Approximate values from a learned model for real and hypothetical materials.

Within ML-r2SCAN, Ba₃Zn₂O₅ (barium zinc oxide) (Pbcn) is found to have an electronic contribution to the dielectric constant from r2SCAN of 4.13. Within ML-HSE06, SrCaLa₂O₅ (strontium calcium lanthanum oxide) (P2/c) is found to have an optical permittivity ε_opt of 3.81. Within ML-r²SCAN0, Ra3Sc4O9 (R-3m) is found to have an optical permittivity ε_opt of 3.87. TlAgZn₁₄S₁₆ (thallium silver zinc sulfide) (P3m1) was studied in ML-r2SCAN, where its electronic contribution to the dielectric constant from r2SCAN equals 6.00. Ca₂NiIrO₆ (calcium nickel iridium oxide) (P2₁/c) was studied in ML-HSE06, where its optical permittivity ε_opt equals 6.33. Cs₄VInNi₂O₈ (I4̄2d) was studied in ML-r²SCAN+U and HSE06, where its optical permittivity ε_opt equals 3.30. Within ML-HSE06, Ca₂Hf₃O₈ (calcium hafnium oxide) (P6₃mc) is found to have an optical permittivity ε_opt of 3.41. Within ML-HSE06, C₄H₈N₂O₄ (Pbca) is found to have an optical permittivity ε_opt of 2.46.